Machine-learning estimates for real and hypothetical materials (not simulated directly)

Within ML-r2SCAN+rVV10 with HSE06 band edges, a film of cubic calcium(111) on wurtzite-derived Mg2PN3(100) (remark: this method failed a lab check) is found to have an electron barrier height of 2.53 eV.
the Ru2B3/4H-SiC(0001) contact was studied in ML-r2SCAN, where its interface energy E_int equals 1.21 J/m2.
the Na4NiSeO6(001) surface (#5) (from the bulk band edges) was studied in ML-r2SCAN, where its ionization potential equals 2.67 eV.
Within ML-r2SCAN, amorphous SiO2/HfO2 with a mixed-oxide dipole layer (75% Sc, 25% B) (remark: a learned potential made the glass; this method failed a lab check; the HfO2 is largely crystalline) is found to have a threshold voltage shift ΔVth of -0.127 V.
Within ML-r2SCAN, CaAgSeF (P4/nmm) is found to have a modulus of rigidity of 29.9 GPa.
Within ML-RPBE, the (110) surface plane of nickel rhodium tungsten sulfide NiRhW4S6 (#1) is found to have a DFT-RPBE adsorption energy E_ads of C of 2.80 eV.
Within ML-r2SCAN+rVV10, the (10-12) surface of SiRe5 (P6/mmm) is found to have a surface energy γ of 3.10 J/m2.
Within ML-HSE06 + spin-orbit coupling, the junction between AlSb0.625P0.375 and gallium arsenide on Ge(110) (remark: this method failed a lab check) is found to have a VBO (AlP0.375Sb0.625 − GaAs) of 0.30 eV.